Surrogate-model predictions

Formula	Symmetry	Case	Theory	Remark	Result
c-Si	-	silver–arsenic defect pair (Ag_Si–As_Si)	surrogate HSE06	-	binding energy of the complex for neutral defects (energy released on pairing) 1.42 eV
hexagonal BN	-	beryllium–gallium defect pair (Be_B–Ga_N)	ML-predicted HSE06	-	binding energy of the complex for (Be_B–Ga_N)⁺ formed from Be_B⁻ + Ga_N²⁺ (energy released on pairing) 3.62 eV
beta-Si₃N₄	P6₃/m, no. 176	aluminum–manganese defect pair (Al_Si–Mnᵢ)	estimated HSE06	-	binding energy of the complex for neutral defects (energy released on pairing) 3.37 eV
HfO2	Pca21	As migration by the interstitial mechanism, polar orthorhombic, charge +3	ML-predicted r²SCAN	-	migration barrier 2.13 eV
monoclinic ZrO2	P21/c	Ba on Zr's site next to F on O's site	ML-HSE06	shallow levels aren't counted	E(+/2+) - E_VBM 0.51 eV
hexagonal La₂O₃	P-3m1, no. 164	zinc–zinc defect pair (Zn_La–Zn_La)	ML-HSE06	-	binding energy of the complex for neutral defects (energy released on pairing) 0.73 eV
rutile SnO₂	P4₂/mnm, no. 136	gallium–sodium defect pair (Ga_Sn–Na_Sn)	ML-predicted HSE06	-	binding energy of the complex for neutral defects (energy released on pairing) 1.35 eV
4H-SiC	-	silicon–vacancy defect pair (Si_C–V_Si)	ML-estimated HSE06	shallow levels aren't counted	E(2−/−) - E_VBM 2.34 eV
2H-WSe₂	P6₃/mmc, no. 194	oxygen–oxygen defect pair (O_Se–Oᵢ)	ML-estimated HSE06	shallow levels aren't counted	E(2−/0) - E_VBM 1.26 eV
ZrSiO4	I41/amd	Ti on Si's site next to interstitial Co	estimated HSE06	shallow levels aren't counted	E(2−/−) - E_VBM 6.09 eV
Cu₂O	Pn-3m, no. 224	sulfur–sodium defect pair (S_O–Naᵢ)	estimated HSE06	-	binding energy of the complex for neutral defects (energy released on pairing) 0.08 eV
theta-Al₂O₃	-	boron–barium defect pair (B_Al–Ba_Al)	ML-predicted HSE06	shallow levels aren't counted	E(+/2+) - E_VBM 0.13 eV